Output of a DFT surrogate for real and hypothetical materials.

Formula	Space group	System	Method	Remark	Result
SrCaFeGaO₅	C2	-	ML-r2SCAN+U and HSE06	-	ion-clamped dielectric constant 3.84
Ge₂Sb₃ glass	-	-	ML-r2SCAN with HSE06's shift	a learned potential made the glass; this method failed a lab check	predicted Eg (Tauc) 0.27 eV
a-Y₀.₉Zr₀.₁O₁.₅₅ in contact with 4H-SiC	-	-	ML-r2SCAN with hybrid band edges	a learned potential made the glass; this method failed a lab check	conduction band lineup (Y₀.₉Zr₀.₁O₁.₅₅ measured from 4H-SiC) -0.04 eV
YHgO₂Cl	P2₁/m	(100) facet	ML-r2SCAN+rVV10	-	VBM depth below vacuum 7.26 eV